Formula  Symmetry  Functional  Result
FrK₂InCl₆  No. 146  ML-r2SCAN+rVV10 shifted to the HSE06 gap  refractive index at long wavelengths 1.6
La3InO6  Ia-3  ML-r2SCAN  birefringence 0.00
PuRh₅  No. 191  ML-r2SCAN  unscreened plasma energy of free electrons 5.1 eV
BaCaCrNbO₆  No. 7  ML-r2SCAN+U and HSE06  size of hydrostatic d 0.9 pC/N